# Values estimated by a neural network for known or invented materials

When AlYN2 (space group P3_121, #152) is calculated with ML-r²SCAN, the static dielectric constant ε_0 is 17.7. When ZrSc3CuSi3Ag2 (space group P4mm, #99) is calculated with ML-r²SCAN, the plasma frequency ω_p is 2.83 eV. We ran ML-r²SCAN on glassy (Al2O3)0.389(SiO2)0.319(SrO)0.292 (remark: a learned potential made the glass) and found that its E_form is -3.15 eV per atom. When Na4PbSi2Se6 (space group C2) is calculated with ML-r²SCAN, the CBM effective mass is 0.61 m_e. We ran ML-HSE06 + spin-orbit coupling on the interface of GaAs1−xPx (x = 0.625) with AlxGa1−xAs (x = 0.75), (110) orientation, at the in-plane lattice constant of GaAs (remark: this method failed a lab check) and found that its conduction-band edge of Al0.75Ga0.25As above that of GaAs0.375P0.625 is 0.04 eV. When glassy GeO2–ZnO (91 mol% GeO2, 9 mol% ZnO) is calculated with ML-r²SCAN (remark: a learned potential made the glass), the dielectric constant κ (static) is 6.29. When Sr9Se2F14 (space group P2/m) (at 300 K) is calculated with ML-r²SCAN, the isotope-pure lattice thermal conductivity (LTC) is 2.21 W m-1 K-1. We ran ML-r²SCAN+rVV10 on gallium telluride monolayer contacted by dicalcium nitride and found that its unrelaxed work of adhesion is 1.48 J m⁻². When the largely disordered SrY/alumina interface is calculated with ML-r²SCAN (remark: a learned potential made the glass), the unrelaxed W_sep is 3.72 J m⁻². When SnFe2In15 (space group P4/mmm, #123) is calculated with ML-r²SCAN, the G is 12.4 GPa. We ran ML-r²SCAN on PtCaTeO6 (space group P312, #149) and found that its static dielectric constant ε_0 is 9.0. We ran ML-r²SCAN on the Ag(H) alloy at 800 K and found that its free energy of grain boundary segregation is 0.01 eV.